Properties predicted by machine learning for possibly hypothetical materials (not first-principles results).

Formula  Space group  Method  Θ_D [K]
tetragonal IrNi₂O₄  I4₁/acd  ML-DFT-r2SCAN  416
Sc4Ti3Al2VN5  Pm-3m  ML-DFT-r2SCAN  751
tetragonal Al₂Cu₄TiSc  I4₁/amd  ML-DFT-r2SCAN  457
rhombohedral Fe₈Cu₂YLa  R3m  ML-DFT-r2SCAN  316
monoclinic Al₂Ni₄Y₂Ca  C2/m  ML-DFT-r2SCAN  329
BaSmCoSe4  P3  ML-r²SCAN+U  197
Sc4RhGa2V  R-3m  ML-DFT-r2SCAN  389
triclinic Ba₂CuMnAs₄O₁₄  P1  ML-r²SCAN+U  326